| Formula | Theory | n-type Schottky barrier [eV] |
|---|---|---|
| Os (0001) on ZnAl<sub>2</sub>O<sub>4</sub> (001) | ML-r2SCAN+rVV10 with HSE06 band edges | 2.9 |
| CuAu (101) on WO<sub>3</sub> (010) | ML-r2SCAN+rVV10 with HSE06 band edges | 0.1 |
| Ir(001) on BaF2(110) (fluorite structure) | ML-r2SCAN+rVV10 with HSE06 band edges | 4.3 |
| Sc (0001) on CaWO<sub>4</sub> (001) | ML-r2SCAN+rVV10 with HSE06 band edges | 0.9 |
| Cu<sub>3</sub>Au (111) on SrHfO<sub>3</sub> (001) | ML-r2SCAN+rVV10 with HSE06 band edges | 2.3 |
| Ti (0001) on CaCO<sub>3</sub> (10−14) | ML-r2SCAN+rVV10 with HSE06 band edges | 2.3 |
| Ni (001) on CeO<sub>2</sub> (110) | ML-r2SCAN+rVV10 with HSE06 band edges | 0.9 |
| Au (001) on TeO<sub>2</sub> (100) | ML-r2SCAN+rVV10 with HSE06 band edges | 2.1 |
| V (110) on CuAlO<sub>2</sub> (01−12) | ML-r2SCAN+rVV10 with HSE06 band edges | 1.7 |
| RuAl (110) on YF<sub>3</sub> (111) | ML-r2SCAN+rVV10 with HSE06 band edges | 4.0 |
| Ag (111) on Bi<sub>2</sub>O<sub>3</sub> (010) | ML-r2SCAN+rVV10 with HSE06 band edges | 1.3 |
| Rh(001) on K-ended KMgF3(001) (cubic perovskite structure) | ML-r2SCAN+rVV10 with HSE06 band edges | 5.7 |
| Sn (100) on LaGaO<sub>3</sub> (120) | ML-r2SCAN+rVV10 with HSE06 band edges | 2.0 |
| Tl(0001) on BAs(110) (zinc blende structure) | ML-r2SCAN+rVV10 with HSE06 band edges | 1.5 |
| In (101) on PbF<sub>2</sub> (111) | ML-r2SCAN+rVV10 with HSE06 band edges | 1.8 |
| Cd(0001) on V2O5(001) (shcherbinaite structure) | ML-r2SCAN+rVV10 with HSE06 band edges | 0.5 |
| Co (0001) on Sb<sub>2</sub>O<sub>3</sub> (100) | ML-r2SCAN+rVV10 with HSE06 band edges | 1.2 |
| Ga (010) on CeO<sub>2</sub> (111) | ML-r2SCAN+rVV10 with HSE06 band edges | 0.8 |
| NiAl(110) on TiO2(001) (brookite structure) | ML-r2SCAN+rVV10 with HSE06 band edges | 0.4 |
| Ni (001) on LaScO<sub>3</sub> (100) | ML-r2SCAN+rVV10 with HSE06 band edges | 2.3 |
| Ta (110) on SrO (001) | ML-r2SCAN+rVV10 with HSE06 band edges | 0.6 |
| Sb (0001) on YAlO<sub>3</sub> (100) | ML-r2SCAN+rVV10 with HSE06 band edges | 3.8 |
| Al (111) on KBr (001) | ML-r2SCAN+rVV10 with HSE06 band edges | 2.4 |
| CuZn (110) on Sr-terminated SrZrO<sub>3</sub> (101) | ML-r2SCAN+rVV10 with HSE06 band edges | 1.9 |
| Ir (111) on Sr-terminated SrHfO<sub>3</sub> (010) | ML-r2SCAN+rVV10 with HSE06 band edges | 3.0 |
| K (110) on SrHfO<sub>3</sub> (001) | ML-r2SCAN+rVV10 with HSE06 band edges | 1.0 |
| Cu (111) on LaPO<sub>4</sub> (010) | ML-r2SCAN+rVV10 with HSE06 band edges | 3.6 |
| Ta (110) on KMgF<sub>3</sub> (110) | ML-r2SCAN+rVV10 with HSE06 band edges | 2.9 |
| Mo (110) on zinc blende-structured SiC (110) | ML-r2SCAN+rVV10 with HSE06 band edges | 0.5 |
| Nb(110) on PbWO4(101) (scheelite structure) | ML-r2SCAN+rVV10 with HSE06 band edges | 1.2 |
| Pd (111) on Cu<sub>2</sub>O (111) | ML-r2SCAN+rVV10 with HSE06 band edges | 1.1 |
| Re (0001) on SnO (001) | ML-r2SCAN+rVV10 with HSE06 band edges | -0.2 |